Surrogate-model predictions

When cubic LaPd<sub>3</sub>(111) deposited on cubic TbHg(111) is calculated with estimated r2SCAN+rVV10, the work of separation per unit area is 2.42 J/m².
We ran estimated r2SCAN+rVV10 on Fm-3m Au(110) on I4/mcm Cr5B3(112) and found that its work of separation per unit area is 3.44 J/m².
When tetragonal tantalum dioxide (100) deposited on tetragonal Mo<sub>5</sub>Ge<sub>3</sub>(110) is calculated with estimated r2SCAN+rVV10, the work of separation per unit area is 1.83 J/m².
We ran estimated r2SCAN+rVV10 on rhombohedral molybdenum diboride (10-11) deposited on hexagonal titanium(10-10) and found that its work of separation per unit area is 6.05 J/m².
When tetragonal CoPt(001) deposited on hexagonal vanadium aluminum carbide (10-10) is calculated with estimated r2SCAN+rVV10, the work of separation per unit area is 3.22 J/m².
When monoclinic AlWO<sub>4</sub>(20-1) deposited on orthorhombic magnesium germanium nitride (100) is calculated with estimated r2SCAN+rVV10, the work of separation per unit area is 0.9 J/m².
When cubic yttrium antimonide (100) deposited on tetragonal pentamolybdenum trisilicide (100) is calculated with estimated r2SCAN+rVV10, the work of separation per unit area is 2.37 J/m².
When Im-3m Nb(100) on F-43m BN(100) is calculated with estimated r2SCAN+rVV10 (remark: this method failed a lab check: work of separation), the work of separation per unit area is 3.72 J/m².